Machine-learning estimates, not calculations

Formula	Theory	Remark	Work of separation [J/m²]
Pd(001)/LaInO3(100) interface	surrogate r2SCAN+rVV10	this method failed a lab check: a work of adhesion's change between two substrates	1.73
cubic BaSe(100) with a rock-salt KF(100) overlayer	surrogate r2SCAN+rVV10	-	0.3
Al(111)/Ca-ended CaSnO3(010) interface	surrogate r2SCAN+rVV10	this method failed a lab check: a work of adhesion's change between two substrates	1.3
α-B6O(10-11) with an α-Pa(101) overlayer	surrogate r2SCAN+rVV10	this method failed a lab check: work of separation	4.37
trigonal AgScSe2(10-14) with a L12 ScRh3(100) overlayer	surrogate r2SCAN+rVV10	this method failed a lab check: work of separation	2.46
Fm-3m Pd(110) on P21/m Bi2In4S9(100)	surrogate r2SCAN+rVV10	this method failed a lab check: work of separation	1.44
P-62m Pt2Ge(10-10) on Fdd2 Ag2O3(010)	surrogate r2SCAN+rVV10	this method failed a lab check: work of separation	3.44
cubic PbSe(111) with a β-PbF2(111) overlayer	surrogate r2SCAN+rVV10	-	0.37
tetragonal AgInSe2(101) with a L12 HfIr3(110) overlayer	surrogate r2SCAN+rVV10	this method failed a lab check: work of separation	2.61
cubic V3Ge(110) with a hexagonal PdTe(10-10) overlayer	surrogate r2SCAN+rVV10	-	3.7
cubic Laves phase PrPt2(110) with a cubic ZrMo2(110) overlayer	surrogate r2SCAN+rVV10	-	4.61
Fd-3m YNi2(110) on P63/mmc V2GaC(10-10)	surrogate r2SCAN+rVV10	-	2.66
CuZn(110)/MoB(110) interface	surrogate r2SCAN+rVV10	this method has passed no lab check, and failed one on pairs that react	3.06
Pnnm RuAs2(010) on 6H SiC(0001)A	surrogate r2SCAN+rVV10	-	3.02
P63mc Ru7B3(0001) on Cmc21 Rb2S3(110)	surrogate r2SCAN+rVV10	this method failed a lab check: work of separation	1.71
Im-3m Ta(110) on Fm-3m HgF2(100)	surrogate r2SCAN+rVV10	this method failed a lab check: work of separation	4.97
P63/mcm Sc5Si3(0001) on F-43m ZnSe(111)A	surrogate r2SCAN+rVV10	this method failed a lab check: work of separation	2.24
cubic CaSe(100) with a tetragonal Nb4N5(001) overlayer	surrogate r2SCAN+rVV10	this method failed a lab check: work of separation	0.78
cubic ZrIr3(111) with a C15 ZrW2(111) overlayer	surrogate r2SCAN+rVV10	-	5.86
fcc Al(110) with a Heusler Co2FeSi(110) overlayer	surrogate r2SCAN+rVV10	-	3.44
rhombohedral AlF3(11-20) with a cubic YSe(100) overlayer	surrogate r2SCAN+rVV10	this method failed a lab check: work of separation	0.78
hexagonal NbN(10-11) with a MAX-phase Ti2AlN(0001) overlayer	surrogate r2SCAN+rVV10	-	4.01
monoclinic ScTaO4(010) with a tetragonal NbAs(001) overlayer	surrogate r2SCAN+rVV10	this method failed a lab check: work of separation	2.4
hcp Os(0001) with a cubic TmAu(100) overlayer	surrogate r2SCAN+rVV10	-	4.04